Estimated by a model fitted to DFT

According to ML-predicted HSE06, one Be atom in an interstitial position in the first coordination shell of substitutional Sb on the Zr site in ZrSiO4 (space group I41/amd) (remark: shallow levels aren't counted) has a +1/-1 level, VBM-referenced of 5.38 eV.

According to ML-HSE06, a nearest-neighbor pair of a Li interstitial and Ti in place of one Si atom in 4H-SiC has a binding energy (Fermi level at the valence band's top) of 0.48 eV.

At the ML-r2SCAN level, interstitial Cr in charge state +3 in zinc-blende ZnSe shows a hopping barrier for long-range diffusion of 1.18 eV.

According to surrogate HSE06, the In_Zr-Si_Zr complex in baddeleyite (ZrO2) (remark: shallow levels aren't counted) has a 0/-1 ionization level above the VBM of 0.98 eV.

According to ML-predicted r2SCAN, the +1 state of I_O with a neighbouring V_O in rutile GeO2 has a migration energy of 3.76 eV.

According to ML-predicted r2SCAN, migration of interstitial Ge in LiTaO3 (space group R3c) (rhombohedral, charge +4) has a migration barrier of 2.76 eV.

According to ML-predicted r2SCAN, Se substituting C and migrating via a C vacancy carrying total charge +1 in diamond has a long-range migration barrier of 9.06 eV.

At the ML-predicted HSE06 level, Ge substituting for Ga immediately neighbouring the C-on-O substitution in monoclinic Ga2O3 shows a binding energy (positive if they attract) (Fermi level at mid-gap) of -0.49 eV.

According to surrogate HSE06, B on Ga's site next to interstitial Cu in wurtzite GaN (space group P63mc) has a binding energy (positive if they attract) (Fermi level at the conduction band's bottom) of 1.18 eV.

According to estimated HSE06, Ga at a site normally held by Al next to La occupying one Al site in alpha-Al2O3 (space group R-3c) (remark: shallow levels aren't counted) has a ε(+1/0) − E_V of 0.87 eV.

According to ML-predicted HSE06, a V_Hf vacancy beside oxygen replacing a zirconium atom in HfZrO4 (space group Pc) (an ordered alloy) has a pair binding energy at total charge -8 of -1.04 eV.

At the estimated HSE06 level, the Y monovacancy and Mo occupying one Y site on neighbouring sites in bixbyite Y2O3 (remark: shallow levels aren't counted) shows a -2/-3 level relative to the VBM of 4.81 eV.

At the surrogate HSE06 level, the nearest-neighbour configuration of the Sn_La substitutional defect and Mn at a site normally held by Al in rhombohedral LaAlO3 (space group R-3c) shows a pair binding energy at total charge 0 of 0.46 eV.

According to ML-estimated HSE06, the nearest-neighbour configuration of Sn substituting for Zn and Sb on the Zn sublattice in B4 ZnO (remark: shallow levels aren't counted) has a transition level above valence band (+2/+1) of 2.11 eV.

According to estimated HSE06, C on Hf's site next to Si on Hf's site in monoclinic HfO2 (remark: shallow levels aren't counted) has a transition level above valence band (-5/-6) of 5.66 eV.

According to ML-predicted HSE06, N at a F site beside Cl in place of one F atom in fluorite CaF2 (remark: shallow levels aren't counted) has a depth of the +4/+3 level below the CBM of 8.72 eV.

According to ML-predicted HSE06, the Ta_Cd substitutional defect and Ta substituting for Cd on neighbouring sites in zinc-blende CdTe has a binding energy associated with Ta_Cd(+1) + Ta_Cd(+1) → Ta_Cd–Ta_Cd(+2) of -0.17 eV.

At the surrogate HSE06 level, the Ba_In-Re_In pair in bixbyite In2O3 shows a binding energy (positive if they attract) (Fermi level at mid-gap) of 1.58 eV.

At the ML-estimated HSE06 level, the F interstitial and Be at a site normally held by Mg side by side in rock-salt MgO shows a pair binding energy at total charge 0 of 0.96 eV.

According to ML-HSE06, the interstitial Al atom in the -1 charge state in silicon has a hopping barrier for long-range diffusion of 1.09 eV.

At the estimated HSE06 level, O interstitial in charge state +2 in Si3N4 (β-phase) shows a hopping barrier for long-range diffusion of 1.45 eV.

According to ML-estimated HSE06, a vacancy left by a missing O atom as a nearest neighbour of one Ta atom in place of a host Ga atom in crystalline InGaZnO4, with Ga and Zn ordered in rows has a Fermi-level-dependent binding energy at the conduction band's bottom of -0.15 eV.

At the estimated HSE06 level, Cl on Ge's site next to interstitial Li in diamond-cubic Ge (space group Fd-3m) (remark: shallow levels aren't counted) shows a thermodynamic charge transition level (+2/+1) from the valence band of 0.27 eV.

According to ML-estimated HSE06, the Ag_In-Nb_In pair in zinc-blende InP (remark: shallow levels aren't counted) has a transition level above valence band (+1/0) of 0.08 eV.

At the ML-estimated HSE06 level, Sn on Al's site next to Ti on Al's site in wurtzite AlN shows a reaction energy gain for Sn_Al(+1) + Ti_Al(+1) → Sn_Al–Ti_Al(+2) of -0.53 eV.

According to ML-HSE06, the 1NN complex of the Ag_Si substitutional defect with P at a site normally held by Si in HfSiO4 (space group I41/amd) has a pair binding energy for a Fermi level at mid-gap of 0.97 eV.

According to estimated HSE06, one As atom in place of a host Cu atom adjacent to the S_O substitutional defect in cuprite (Cu2O) (remark: shallow levels aren't counted) has a E(+1/0) − E_VBM of 1.03 eV.

According to surrogate HSE06, the C_O substitutional defect and Nb substituting for La side by side in hexagonal La2O3 has a pair binding energy (C_O(+6) + Nb_La(+2) → C_O–Nb_La(+8)) of -0.43 eV.

According to surrogate r2SCAN, the +4 state of the Pd interstitial in TiO2 (anatase) has a migration barrier of 1.68 eV.